Surrogate-model predictions

[ML-estimated r2SCAN+rVV10] hexagonal Zr (0001)/rhombohedral KPrO2 (0001) junction (remark: this method failed a lab check: work of separation): work of separation = 0.4 J/m²
[ML-estimated r2SCAN+rVV10] Ca (001) on a V-terminated V3Si (001) (A15 structure) substrate (remark: this method has passed no lab check, and failed one on pairs that react): work of separation = 2 J/m²
[ML-estimated r2SCAN+rVV10] cubic TiIr3 (100)/rhombohedral Ni3S2 (01-12) junction: work of separation = 3.8 J/m²
[ML-estimated r2SCAN+rVV10] Ag (111) on a NiSi (210) (MnP structure) substrate (remark: this method has passed no lab check, and failed one on pairs that react): work of separation = 2.2 J/m²
[ML-estimated r2SCAN+rVV10] R-3c Ni3C(11-23) on I4/mcm CoSn2(101): work of separation = 3 J/m²
[ML-estimated r2SCAN+rVV10] tetragonal TiAlN2 (001) [rock salt (100)]/hexagonal WC (10-11) junction: work of separation = 3.4 J/m²
[ML-estimated r2SCAN+rVV10] Pm-3m RuAl(100) on F-43m ScAuSn(100) (remark: this method failed a lab check: work of separation): work of separation = 3.8 J/m²
[ML-estimated r2SCAN+rVV10] orthorhombic RuB2 (100)/orthorhombic Nb2B3 (111) junction: work of separation = 3.7 J/m²
[ML-estimated r2SCAN+rVV10] P6222 NbGe2(10-10) on P4/mmm FeNi(001): work of separation = 3.2 J/m²
[ML-estimated r2SCAN+rVV10] R-3m RbHoO2(0001) on Fd-3m ZnRh2O4(111): work of separation = 1.2 J/m²
[ML-estimated r2SCAN+rVV10] tetragonal Nb4N5 (100)/matlockite-type PbBrF (001) junction (remark: this method failed a lab check: work of separation): work of separation = 0.7 J/m²
[ML-estimated r2SCAN+rVV10] hexagonal CuAlO2 (10-10)/hexagonal MoS2 (0001) junction: work of separation = 0.4 J/m²